The following values are all machine-learning estimates of the named functional's results, rather than calculations or measurements. Some random noise has been added.

Note that the estimated HSE06 pairing energy (isolated neutral defects minus neutral pair, positive if bound) for the Si-on-Ga substitution as a nearest neighbour of an interstitial Ni atom in GaAs is about 0.18 eV.
The predicted pair binding energy (energy of the isolated neutral defects minus that of the neutral pair) for InGaZnO4 in which the V_In defect has captured the N interstitial, using estimated HSE06, is 3.63 eV.
Note that the estimated HSE06 binding energy (cost of moving the two defects far apart, all species neutral) for substitutional Ge on the Hf site next to one Ti atom in place of a host Hf atom in hafnon, HfSiO4 is 0.63 eV.
Checked the estimated HSE06 complex binding energy (sum of the two neutral formation energies minus that of the neutral pair) for the Zr interstitial paired with an interstitial Mo atom at nearest-neighbour distance in orthorhombic Si2N2O and got 2.88 eV.
If estimated HSE06 is used for an interstitial O atom with the Si_P substitutional defect as its nearest neighbour in zinc-blende GaP, the resulting pair binding strength (energy by which the neutral pair lies below its separate neutral constituents) is 0.9 eV.
Estimated HSE06 binding energy (neutral pair relative to its separate neutral parts, positive if bound) for an adsorbed Pd atom as a nearest neighbour of an added Ta atom on top of the layer in monolayer MoS2: 0.6 eV.
In the case of the first-neighbour pair formed by a vacant O site and Fe occupying one Si site in ZrSiO4 (I41/amd), the neutral binding energy (referenced to the two isolated neutral defects, positive if pairing is favoured) from estimated HSE06 is 4.2 eV.
